Surrogate-model predictions

HfO2 (Pca21, No. 29), S incorporated on the O sublattice neighboring Ta incorporated on the Hf sublattice by ML-predicted HSE06 -> complex binding energy (Fermi level at the host's own trapped hole's level, energy released on pairing) -1.14 eV
diamond (C), substitutional P impurity neighboring a substitutional W impurity by ML-estimated HSE06 (remark: shallow levels aren't counted) -> transition level ε(0/+) measured from the VBM 3.26 eV
wurtzite ZnO, Ge incorporated on the Zn sublattice neighboring Ta incorporated on the Zn sublattice by surrogate HSE06 -> complex binding energy ((Ge_Zn–Ta_Zn)^3+ from Ge_Zn^2+ + Ta_Zn^+, energy released on pairing) -0.61 eV
diamond-cubic Ge (Fd-3m, No. 227), substitutional Be impurity neighboring the O interstitial by ML-HSE06 -> complex binding energy ((Be_Ge–O_i)^2- from Be_Ge^2- + O_i^0, energy released on pairing) 0.45 eV